Estimated by a model fitted to DFT

| Formula | Space group | Case | Method | Remark | Result |
|---|---|---|---|---|---|
| HfZrO4 | Pc | substitutional silver on the hafnium sublattice paired with a fluorine atom occupying an oxygen site, an ordered alloy | ML-HSE06 | shallow levels aren't counted | E(-2/-4) − E_VBM 5.48 eV |
| monoclinic HfO2 | - | Ta on the Hf site paired with Ti replacing a Hf atom | ML-estimated HSE06 | - | binding energy of the +2 complex -0.12 eV |
| silicon | - | interstitial Cu atom next to the Cu_i defect | ML-predicted HSE06 | shallow levels aren't counted | +2/+1 thermodynamic level below the CBM 0.59 eV |
| 3C-SiC | - | Al_Si substitution next to an oxygen atom occupying a silicon site | estimated HSE06 | - | binding energy of the neutral pair 1.82 eV |
| α-quartz SiO2 | - | C on the O sublattice next to the Cd-on-Si substitution | surrogate HSE06 | - | pair binding energy (C_O(0) + Cd_Si(-2) → C_O–Cd_Si(-2)) 0.08 eV |
| zinc-blende SiGe | - | B on Ge's site next to Y on Ge's site, an ordered alloy | ML-estimated HSE06 | shallow levels aren't counted | -1/-2 level, VBM-referenced 0.63 eV |
| beta-Ga2O3 | C2/m | nearest-neighbor pair of a sodium atom occupying a gallium site and indium substituting for gallium | surrogate HSE06 | shallow levels aren't counted | 0/-1 thermodynamic level (from VBM) 1.18 eV |
| zinc-blende CdTe | F-43m | nearest-neighbor pair of a vacancy on the Te site and an O atom occupying a Te site | estimated HSE06 | - | charge-conserving binding energy for O_Te(0) + v_Te(+2) → O_Te–v_Te(+2) 0.24 eV |
| GaN | - | interstitially diffusing Ag with charge +1, wurtzite | surrogate HSE06 | - | diffusion barrier 0.68 eV |
| monoclinic ZrO2 | - | nearest-neighbor pair of the oxygen vacancy and antimony substituting for zirconium | ML-predicted HSE06 | shallow levels aren't counted | transition level above valence band (0/-1) 4.21 eV |
| hexagonal La2O3 | - | Be on La's site next to interstitial H | estimated HSE06 | - | E_B (neutral) 4.84 eV |
| zinc-blende GaSb | - | nearest-neighbor pair of a copper interstitial and potassium substituting for gallium | ML-HSE06 | shallow levels aren't counted | +1/0 thermodynamic level (from VBM) 0.08 eV |